Learned estimates of DFT results for known or invented materials (not simulated directly).

Pb/CdTe(110) contact | ML-DFT-r2SCAN | interface energy: 0.28 J/m²
hexagonal La₅Sn₃N [P6₃/mcm] | ML-DFT-r2SCAN | formation energy: -1.09 eV/atom
MgLa/β-Ga₂O₃(100) contact | ML-r2SCAN with HSE06 band edges (remark: this method failed a lab check) | electron barrier: 0.02 eV
triclinic C₇H₁₁MnN₅O₇ [P1] | ML-r2SCAN+rVV10 | formation energy: -0.58 eV/atom